{"formula": "TeO2(100)/V(110) interface", "xc": "ML-r2SCAN+rVV10", "remark": "this method failed a lab check", "reversible work per unit area to separate the interface into two free surfaces [J m-2]": 5.1}
{"formula": "monoclinic Fe3Cr3O8", "sg": "C2/m, No. 12", "xc": "ML-r2SCAN+U", "bulk modulus [GPa]": 194}